# Values estimated by a neural network for materials that may not exist (not first-principles results)

Task: estimate the ML-r2SCANh result for tetragonal Hf$_{2}$RbN$_{3}$ (space group I4/mmm, no. 139).
Answer: predicted bandgap energy 2.48 eV

Task: estimate the ML-r2SCAN result for a-Fe$_{0.84}$C$_{0.07}$Hf$_{0.05}$Mo$_{0.04}$ (remark: a learned potential made the glass).
Answer: density ρ 8.27 g/cm3

Task: estimate the ML-r2SCAN+rVV10 result for non-crystalline Si-Fe (20 at.% Fe, balance Si, mass density 2.565 g cm⁻³) (remark: a learned potential made the glass).
Answer: ΔE$_{f}$ 0.15 eV atom⁻¹

Q: What does ML-HSE06 give for rhombohedral Nb$_{2}$CTeS (space group R3m, no. 160)?
A: The predicted bandgap energy is 0.00 eV.